Estimates for ideal, clean interfaces

Compound, Method, Remark, Interface separation energy [J m⁻²]
film of Gd2BiO2(001) on magnesium aluminate (100), ML-estimated r2SCAN+rVV10, this method failed a lab check: work of separation, 2.25